Source of all values: a machine-learned model estimating the named method's output, not calculations or measurements. Some random noise has been added.

In ML-predicted HSE06, the neutral-interstitial binding energy associated with one Au atom in an interstitial position bound to a dopant-vacancy complex of composition Sn3V in silicon is about 3.40 eV.
The ML-predicted HSE06 number for the neutral complex binding energy of the first-neighbour pair formed by the Ru-on-Si substitution and one N atom in an interstitial position in SiGe is about 0.9 eV.
For a substitutional P atom and Ca on the Si sublattice on neighbouring sites in Si (Fd-3m), we find the ML-predicted HSE06 pair stabilization energy (energy saved by combining two neutral defects into a neutral complex) to be 2.1 eV.
Modelling a vacancy with two Si and two Be on neighbouring lattice sites in germanium (remark: all defects neutral) with ML-predicted HSE06, one finds that the total vacancy-dopant binding energy is 1.3 eV.
Next is the defect in silicon made by adding interstitial vanadium to a vacancy with four C on neighbouring lattice sites, where ML-predicted HSE06 puts the interstitial binding energy (relative to the existing neutral cluster and a distant neutral interstitial, positive if bound) at 2.9 eV.
The value we adopt for the ML-predicted HSE06 neutral-pair binding energy (positive when the pair is more stable than its separate neutral parts) of a complex of Li on the Si sublattice and the Au-on-Ge substitution at nearest-neighbour separation in SiGe, ordered as zinc blende (the real alloy is random) is about 1.3 eV.
For an extra Zn atom between lattice sites immediately neighbouring substitutional vanadium in silicon, the pair dissociation energy (energy needed to split the neutral pair into isolated neutral defects) at the ML-predicted HSE06 level of theory is 1.5 eV.
Based on ML-predicted HSE06, the defect-defect binding energy for a complex of Co occupying one Ge site and the Ba_Si substitutional defect at nearest-neighbour separation in SiGe (F-43m) (remark: all defects neutral) is estimated at 1.7 eV.
